Estimates for ideal, clean interfaces

With ML-r²SCAN+rVV10, we obtain for a P4/mmm CoPt(101)/P2_1/c La2SiO5(010) junction (remark: this method failed a lab check: work of separation) a work of interfacial separation of 1.14 J/m^2. Calculations on a R-3m Bi4Se3(0001)/Fm-3m HfN(100) junction with ML-r²SCAN+rVV10 yield a work of interfacial separation of 1.44 J/m^2.